Estimated by a model fitted to DFT

With estimated HSE06 hybrid DFT, we obtain for an interstitial cobalt atom adjacent to a tantalum-for-hafnium substitution in monoclinic hafnium oxide in No. 14 (remark: shallow levels aren't counted) a donor ionization energy (+1/0) of 1.4 eV.

Calculations on an interstitial hydrogen atom adjacent to a selenium-for-silicon substitution in 4H-silicon carbide with estimated HSE06 hybrid DFT (remark: shallow levels aren't counted) yield a (+3/+1) CTL below the CBM of 2.54 eV.